orthorhombic calcium molybdenum oxide CaMo3O6(315) slab (F222, orthorhombic), from the bulk band edges | ML-HSE | ionization energy: 4.77 eV
amorphous Si23.2Mg20.6O34.2N21.9 | ML-r²SCAN (remark: a learned potential made the glass) | formation energy: -2.16 eV/atom
monoclinic palladium selenate (C2/c, monoclinic), at 300 K | ML-r²SCAN | isotopically pure lattice thermal conductivity: 4.8 W/(m K)
cubic scandium nitride (F-43m, cubic), B_N | ML-HSE (remark: further charges may be stable) | transition level above valence band (+1/0): 1.55 eV
hexagonal CsTi30Ga9C18O6 (P-62m, hexagonal) | ML-r²SCAN | bulk modulus: 116 GPa
monoclinic C3H14Cl5N (Cc, monoclinic) | ML-r2SCAN+rVV10 | electron effective mass: 1.22 electron masses
amorphous (Ti0.66Si0.34)O2 | ML-r2SCAN with HSE06's shift (remark: a learned potential made the glass; this method failed a lab check) | estimated Tauc gap: 4.30 eV
tetragonal BiOI(001)/antifluorite Rh2P(100) junction, coincidence cell 3 | ML-r2SCAN+rVV10 (remark: this method failed a lab check) | work of separation: 1.21 J/m²
tetragonal cesium cadmium arsenide CsCdAs (P4/nmm, tetragonal) | ML-r2SCAN+rVV10 | hole mass: 0.54 m_e
Ba4Hf3O10 (I4/mmm), Tb on Hf's site | ML-DD-RSH-CAM (remark: further charges may be stable; 4f levels left out) | transition level above valence band (0/-1): 1.65 eV
tetragonal tin telluride SnTe3(101) slab (P4/mmm, tetragonal) | ML-r2SCAN+rVV10 | surface energy: 0.32 J/m²
1L Bi2Se3 in contact with Tl(10-10) | ML-r2SCAN+rVV10 | unrelaxed work of separation: 0.49 J/m²
tetragonal strontium palladium copper antimonide Sr2Pd4CuSb3 (P-4m2, tetragonal), neutral Va_Pd, Pd-rich | ML-r²SCAN | formation energy: 0.83 eV
Re(0001) on BeO(11−20) (wurtzite structure) | ML-r2SCAN+rVV10 with HSE06 band edges | electron barrier: 5.18 eV
triclinic K2Na10AlGaAs6 (P-1, triclinic) | ML-r²SCAN | formation energy: -0.60 eV per atom
Ag(001)–LiAlO2(100) interface | ML-r2SCAN+rVV10 with HSE06 band edges | electron barrier: 2.30 eV
cubic copper niobium sulfide (P-43m, cubic), H_i | ML-r2SCAN with HSE06 band edges (remark: further charges may be stable) | transition level above valence band (0/-1): 2.01 eV
rhombohedral Al9Se2Sb9 (R3m, rhombohedral) | ML-HSE | estimated band gap: 1.15 eV
orthorhombic V6TeAu (Cmmm, orthorhombic) | ML-r²SCAN | estimated band gap: 0.00 eV
rock-salt NaI(110)/cubic InAs(110) junction | ML-r2SCAN+rVV10 with HSE06 band edges | valence offset (film less substrate): -1.75 eV
I4/mmm TaNi2(001) on Fm-3m HgF2(111) | ML-r2SCAN+rVV10 with HSE06 band edges (remark: this method failed a lab check) | electron barrier: -0.21 eV
interface between crystalline Ir3Hf and a-HfO2 | ML-r²SCAN (remark: a learned potential made the glass) | unrelaxed work of separation: 3.33 J/m²
orthorhombic thallium cerium copper selenide TlCeCuSe3(010) slab (Cmcm, orthorhombic), from the bulk band edges | ML-r²SCAN | ionization energy: 4.53 eV
cubic Sc12ZnB18Te2 (Pm-3m, cubic) | ML-r²SCAN | phonon-limited resistivity at 300 K: 28.8 μΩ cm